Learned estimates of DFT results for real and hypothetical materials:

At the ML-r2SCAN meta-GGA level, LaYPd2Ga4 [No. 38] shows an average interband ε₂ between 800 and 2500 nm of 30.4.
According to ML-r2SCAN meta-GGA, AuSi [No. 194] has an average interband ε₂ between 800 and 2500 nm of 29.0.
At the ML-r2SCAN meta-GGA level, MgTiRh [No. 129] shows an average interband ε₂ between 800 and 2500 nm of 36.8.
At the ML-r2SCAN meta-GGA level, ZrCo3Si2 [No. 12] shows an average interband ε₂ between 800 and 2500 nm of 40.0.
According to ML-r2SCAN meta-GGA, Ca2CuAl10 [No. 139] has an average interband ε₂ between 800 and 2500 nm of 38.3.
According to ML-r2SCAN meta-GGA, YbEu3In9Ni3 [No. 166] has an average interband ε₂ between 800 and 2500 nm of 43.7.
According to ML-r²SCAN+rVV10, AgSn3TeS3 [P3] has an average interband ε₂ between 800 and 2500 nm of 7.9.
According to ML-r2SCAN meta-GGA, La2Au2In3 [No. 12] has an average interband ε₂ between 800 and 2500 nm of 44.0.